{"compound": "EuNb₂Se₆", "space_group": "P6̄2c", "method": "ML-DFT (r2SCAN)", "spin polarization ratio at the Fermi energy (absolute value) [%]": 52.5}